# Machine-learning estimates for real and hypothetical materials (not first-principles results)

When NiSiS3 [P-42c] is calculated with ML-GW (G0W0@r2SCAN), the predicted direct band gap with SOC is 2.06 eV.